ML-r2SCAN meta-GGA gives CaBeS2 (I-42d) a static k value of 10.8. ML-r2SCAN meta-GGA predicts that the Ge(110)–TiTe interface has an interfacial energy σ of 0.38 J/m2. ML-r2SCAN+rVV10 gives amorphous In$_{8}$Sb$_{4}$Te$_{68}$As$_{20}$ (remark: a learned potential made the glass) a mass density of 5.64 g/cm3. ML-r2SCAN+rVV10 predicts that NiScAlS4 (Cmc21) has a bulk modulus of 66 GPa. ML-r2SCAN meta-GGA gives orthorhombic OsSi$_{2}$ (Cmce) (remark: without LO-TO splitting) a highest optical phonon frequency at Γ of 498 cm^-1. ML-r2SCAN meta-GGA gives a neutral Ca-site vacancy in monoclinic Ca$_{3}$Rh$_{2}$Si$_{4}$ (C2/m) (in the calcium-rich limit) a defect formation enthalpy ΔH$_{f}$ of 3.01 eV. ML-r2SCAN with HSE06 band edges gives interstitial H in tetragonal GeO$_{2}$ (I$\bar{4}$2d) (remark: further charges may be stable) a (+1/0) CTL above the VBM of 4.59 eV. ML-r2SCAN meta-GGA gives a dilute Al solute in fcc Cr a ΔH$_{sol}$ (elemental solute reference) of -0.43 eV. an ML model of a learned potential predicts that amorphous As28Si31Ga16S25 has a mass density of 3.57 g/cm3. ML-r2SCAN meta-GGA gives Al and Sc on each other's sites in orthorhombic AlO$_{5}$ScSr$_{2}$ (Ima2) (charge: 0) an antisite pair formation energy (nearby sites) of 0.99 eV. ML-r2SCAN+rVV10 gives amorphous 80TiO$_{2}$-20MgO (mol%) (remark: a learned potential made the glass) a Young modulus of 124 GPa. ML-r2SCAN meta-GGA predicts that a dilute As solute in W has a ΔH$_{sol}$ (elemental solute reference) of 1.93 eV. ML-r2SCAN meta-GGA predicts that Au and Ti on each other's sites in tetragonal AuTi$_{2}$ (I4/mmm) (charge: 0) has an antisite pair formation energy (nearby sites) of 1.90 eV. ML-r2SCAN meta-GGA gives tetragonal AgDySe$_{2}$ (I4$_{1}$md) a static k value of 20.8. ML-HSE06 hybrid DFT gives rhombohedral Cr$_{2}$La$_{3}$O$_{8}$ (R$\bar{3}$c) a predicted band-gap energy of 0.32 eV. ML-RPBE gives an orthorhombic La$_{5}$P$_{2}$Sn$_{2}$(130) slab (Cmce) a H adsorption energy (RPBE) of -0.72 eV. ML-r2SCAN meta-GGA predicts that a tetragonal GeIr$_{2}$LaP(101) slab (P4/nmm) has a workfunction of 3.12 eV. ML-r2SCAN+rVV10 gives the Mo$_{5}$Si$_{3}$(110)/PbI$_{2}$(0001) [4H polytype] interface (remark: this method failed a lab check) an ideal work of separation of 0.68 J/m2. ML-r2SCAN+D4 gives rhombohedral AgScSe$_{2}$ (R$\bar{3}$m) a bulk modulus of 65 GPa. ML-HSE06 + SOC predicts that the In$_{0.625}$Al$_{0.375}$As$_{0.625}$Sb$_{0.375}$/InAlAs (In content 50%) heterojunction (substrate: In$_{0.625}$Al$_{0.375}$As(001)) (remark: this method failed a lab check) has a CBM of the second layer relative to the first layer of 0.00 eV. ML-r2SCAN+U predicts that monoclinic CrLiO$_{2}$ (C2/m) (temp. 300 K) has an isotopically pure lattice thermal conductivity of 15.5 W m-1 K-1. ML-r2SCAN+rVV10 predicts that triclinic C$_{14}$H$_{10}$CuN$_{2}$O$_{8}$ (P$\bar{1}$) has a hole effective mass m$_{h}$* of 18.7 m0. ML-r2SCAN meta-GGA gives Co$_{62}$Fe$_{24}$B$_{14}$ glass (remark: a learned potential made the glass; the modulus is about 15% above a fully relaxed glass's) a Young modulus of 168 GPa. ML-r2SCAN meta-GGA predicts that Au2FeIr2 (P4/nmm) has a shear modulus of 58 GPa. ML-r2SCAN+rVV10 gives I4/mmm Pt2Si(101) on Fm-3m TiC(100) (remark: this method failed a lab check) an ideal work of separation of 2.17 J/m2. ML-r2SCAN meta-GGA predicts that Sc3Te4 (C2/m) has a shear modulus of 31.0 GPa. ML-r2SCAN meta-GGA gives monoclinic H$_{2}$NO$_{3}$RbS (P2) an orientation-averaged linear expansion coefficient α(300 K) of 25.6 10⁻⁶/K. ML-r2SCAN+rVV10 with HSE06 band edges predicts that a BeSe(110)/SrO(100) stack has a VBM of the film relative to the substrate of -1.37 eV. ML-r2SCAN meta-GGA predicts that a dilute Au solute in Pd has a ΔH$_{sol}$ (elemental solute reference) of -0.13 eV. ML-r2SCAN meta-GGA gives amorphous 71SiO$_{2}$-24.5Y$_{2}$O$_{3}$-4.5Al$_{2}$O$_{3}$ (mol%) (remark: a learned potential made the glass) a predicted bandgap with tail states of 4.68 eV. ML-r2SCAN+rVV10 with HSE06 band edges predicts that the Os(0001)/NaTaO$_{3}$(001) (orthorhombic perovskite type) interface has an n-type Schottky barrier of 0.59 eV. ML-HSE06 hybrid DFT gives interstitial Ti in TiZr3S8 (P1) (remark: further charges may be stable) a (+1/0) CTL above the VBM of 1.39 eV.